Predictions of a model fitted to DFT

We ran ML-r2SCAN on cubic MnIrRhGa (space group F-43m, cubic) and found that its modulus of elasticity in shear is 95 GPa.

When orthorhombic Ba2AsN3 (space group Cmce, orthorhombic) is calculated with ML-r2SCAN, the m_e* is 0.60 m0.

We ran ML-HSE06 on a-Ta0.57Si0.25Y0.18O2.195 (remark: a learned potential made the glass) and found that its estimated E_gap (incl. tail states) is 4.89 eV.

We ran an ML model of a dielectric-dependent hybrid with spin–orbit coupling on β-Al1.25In0.25Ga0.5O3/β-AlIn0.5Ga0.5O3 on β-Ga2O3(001) (remark: this method failed a lab check) and found that its conduction band offset ΔE_c (positive if lower in β-Al1.25In0.25Ga0.5O3) is -0.52 eV.

When a (100) slab of monoclinic SnAuO3Cl (space group P21/c, monoclinic) is calculated with ML-r2SCAN, the ionization potential (IP) is 7.97 eV.

We ran ML-r2SCAN on SrGe on α-Ga2O3(0001) and found that its interface energy is -2.90 J/m².

We ran ML-r2SCAN on a (01-12) slab of rhombohedral Pt2CuSn4 (space group R-3m, rhombohedral) and found that its ΔE_H* (r2SCAN) is -0.07 eV.

We ran ML-r2SCAN+rVV10 on a-Al0.44Zr0.28Y0.19Ge0.09O1.685 (remark: a learned potential made the glass) and found that its formation energy relative to the pure elements is -3.35 eV/atom.

When crystalline WN on amorphous ZrO2 is calculated with ML-r2SCAN (remark: a learned potential made the glass), the unrelaxed interfacial separation energy per unit area is 2.71 J/m².

When an amorphous SiO2/HfO2 gate stack with 75% Ba–25% Sr oxide dipole layer is calculated with ML-r2SCAN (remark: a learned potential made the glass; this method failed a lab check; the HfO2 is largely crystalline), the change in threshold voltage is -1.325 V.

We ran ML-HSE06 on O on F's site in Mg2NF (space group I41/amd) (remark: further charges may be stable) and found that its trap level E_t − E_v (0/-) is 0.69 eV.

We ran ML-r2SCAN, quasi-harmonic to first order on cubic Hf3Pt3Sb4 (space group I-43d, cubic) and found that its α_V/3 at 300 K (r2SCAN) is 10.6 ×10⁻⁶ K⁻¹.